{"formula": "non-crystalline Si6As18Sb14Te62 (at.%)", "xc": "ML-r2SCAN+D3", "remark": "a learned potential made the glass", "formation energy [eV/atom]": 0.06}
{"formula": "Au (001)/GeO2 (0001) (quartz structure) interface", "xc": "ML-r2SCAN+rVV10 with HSE06 band edges", "electron barrier [eV]": 0.61}
{"formula": "C9H8N2O", "sg": "P-1", "case": "temperature: 300", "xc": "ML-r2SCAN", "mean lattice thermal conductivity with one isotope of each element at 300 K by the Boltzmann equation in r2SCAN [W/(m K)]": 1.93}
{"formula": "bilayer Ca2CuO2Br2", "xc": "ML-r2SCAN+rVV10", "remark": "this method failed a lab check", "work of separation [J/m²]": 0.274}